{"formula": "In6Ge3Te4", "sg": "No. 122", "xc": "ML-HSE06 with spin-orbit coupling where it matters, over all directions", "electron effective mass [mₑ]": 0.066}
{"formula": "V3Pt on AlN(0001)", "xc": "ML-r²SCAN with HSE06 band edges", "remark": "this method failed a lab check", "n-type SBH [eV]": 2.61}
{"formula": "amorphous Al2O3 with an AuTi overlayer, with 7 interfacial O atoms per nm²", "xc": "ML-r²SCAN", "remark": "a learned potential made the glass", "rigid work of separation [J/m2]": 3.00}
{"formula": "Sr2FeO3I (2L)", "xc": "ML-r²SCAN+rVV10", "remark": "this method failed a lab check", "W_sep [J/m2]": 0.295}
{"formula": "Ca3NbAs3O", "sg": "Pnma", "xc": "ML-r²SCAN+rVV10", "predicted bandgap energy [eV]": 1.33}
{"formula": "La2BiTaO7", "sg": "Pmn21", "xc": "ML-r²SCAN", "predicted bandgap energy [eV]": 3.17}
{"formula": "Na(110) on ZrO2(110) (polar orthorhombic hafnia structure)", "xc": "ML-r²SCAN+rVV10 with HSE06 band edges", "n-type SBH [eV]": 1.05}
{"formula": "amorphous Si70La17Zr13 oxide", "xc": "ML-r²SCAN+rVV10", "remark": "a learned potential made the glass", "mass per unit volume [g/cm^3]": 3.44}